ordered SrZr0.75Ti0.25O3 (space group I4mm, No. 107) was studied in ML-r²SCANh (remark: without LO-TO splitting), where its highest optical phonon frequency at Γ equals 831 cm^-1. RbMnV2O5 (space group P3m1, No. 156) was studied in ML-r²SCAN+rVV10 (remark: without LO-TO splitting), where its highest optical phonon frequency at Γ equals 707 cm^-1. SrAsO3 (space group P1, No. 1) was studied in ML-r2SCAN meta-GGA (remark: without LO-TO splitting), where its highest optical phonon frequency at Γ equals 862 cm^-1. Zn2CuO3 (space group Immm) was studied in ML-r2SCAN meta-GGA (remark: without LO-TO splitting), where its highest optical phonon frequency at Γ equals 528 cm^-1. Within ML-r²SCAN+U, Fe2HgBPb2F15 (space group P42/mnm) (remark: without LO-TO splitting) is found to have a highest optical phonon frequency at Γ of 884 cm^-1. BiAsO2S (space group P21/c) was studied in ML-r2SCAN meta-GGA (remark: without LO-TO splitting), where its highest optical phonon frequency at Γ equals 666 cm^-1. Within ML-r²SCANh, CuBeAsO4 (space group I-4, No. 82) (remark: without LO-TO splitting) is found to have a highest optical phonon frequency at Γ of 898 cm^-1. Within ML-r2SCAN meta-GGA, LiNb8O14 (space group Pbam, No. 55) (remark: without LO-TO splitting) is found to have a highest optical phonon frequency at Γ of 747 cm^-1. Within ML-r²SCAN+rVV10, MoAl31Bi16P16 (space group C2) (remark: without LO-TO splitting) is found to have a highest optical phonon frequency at Γ of 449 cm^-1. Mg4MnF10 (space group R-3m, No. 166) was studied in ML-r²SCAN+U (remark: without LO-TO splitting), where its highest optical phonon frequency at Γ equals 532 cm^-1. TlGa2AlAs4 (space group I-4, No. 82) was studied in ML-r2SCAN meta-GGA (remark: without LO-TO splitting), where its highest optical phonon frequency at Γ equals 340 cm^-1. Ca5CdFe6Mo3O24 (space group C2/m) was studied in ML-r²SCANh (remark: without LO-TO splitting), where its highest optical phonon frequency at Γ equals 866 cm^-1.